Machine-learning estimates, not calculations

| crystal | functional | remark | work of separation [J/m^2] |
|---|---|---|---|
| Zr-ended 211 MAX-structured zirconium tin carbide (0001) covered by nickel(001) | estimated r²SCAN+rVV10 | this method has passed no lab check, and failed one on pairs that react | 4.85 |
| tetragonal HfSiS(001)/bcc vanadium(110) stack | estimated r²SCAN+rVV10 | - | 3.09 |
| cubic zinc gallate (110)/tetragonal potassium uranate (001) stack | estimated r²SCAN+rVV10 | - | 0.81 |
| orthorhombic Pd₃S(001)/monoclinic Nb₆C₅(110) stack | estimated r²SCAN+rVV10 | - | 3.31 |
| P4/mmm MnGa(001) on Pm-3m LaAlO3(100) | estimated r²SCAN+rVV10 | this method failed a lab check: work of separation | 2.25 |
| Zr-ended orthorhombic perovskite-structured strontium zirconate (010) covered by iridium(111) | estimated r²SCAN+rVV10 | this method failed a lab check: a work of adhesion's change between two substrates | 1.59 |
| orthorhombic BaPd(010)/orthorhombic calcium orthostannate (101) stack | estimated r²SCAN+rVV10 | this method failed a lab check: work of separation | 0.85 |
| cubic nickel monoaluminide (110)/body-centered tetragonal indium(110) stack | estimated r²SCAN+rVV10 | - | 1.7 |
| P4/nmm PrOBr(001) on Fd-3m ZnFe2O4(100) | estimated r²SCAN+rVV10 | - | 1.14 |
| I41/amd MoB(001) on Fm-3m BaS(100) | estimated r²SCAN+rVV10 | this method failed a lab check: work of separation | 1.11 |
| trigonal Mg₃Nb₆O₁₁(0001)/cubic cesium hexachlorostannate (111) stack | estimated r²SCAN+rVV10 | - | 0.83 |
| P2/c ScNbO4(010) on P-3m1 CaMg2N2(10-11) | estimated r²SCAN+rVV10 | - | 1.16 |
| orthorhombic scandium digermanide (021)/fluorite-type praseodymium dihydride (110) stack | estimated r²SCAN+rVV10 | - | 1.6 |
| fcc nickel(111)/L12 ThRh₃(100) stack | estimated r²SCAN+rVV10 | - | 4.2 |
| Cmcm FeAl6(100) on Fm-3m Pb(100) | estimated r²SCAN+rVV10 | - | 1.15 |
| orthorhombic barium metaplumbate (110)/α-ThSiO₄(110) stack | estimated r²SCAN+rVV10 | - | 1.43 |
| cubic Cu₃Au(110)/orthorhombic Sr₃GeO(100) stack | estimated r²SCAN+rVV10 | this method failed a lab check: work of separation | 1.73 |
| tetragonal diiron boride (001)/cubic strontium oxide (100) stack | estimated r²SCAN+rVV10 | this method failed a lab check: work of separation | 2.17 |
| tetragonal copper dialuminide (211)/orthorhombic CaAg(010) stack | estimated r²SCAN+rVV10 | - | 1.75 |
| orthorhombic potassium triselenide (110)/trigonal tin disulfide (0001) stack | estimated r²SCAN+rVV10 | - | 0.29 |
| orthorhombic iridium monosilicide (010)/tetragonal MnPd(101) stack | estimated r²SCAN+rVV10 | - | 3.21 |
| B2 TiRe(100)/tetragonal manganese aluminum (001) stack | estimated r²SCAN+rVV10 | - | 5.19 |
| hexagonal nickel arsenide (10-10)/β′-TaRu(101) stack | estimated r²SCAN+rVV10 | - | 3.24 |
| cubic HfW₂(100)/orthorhombic SrCaSn(001) stack | estimated r²SCAN+rVV10 | this method failed a lab check: work of separation | 2.21 |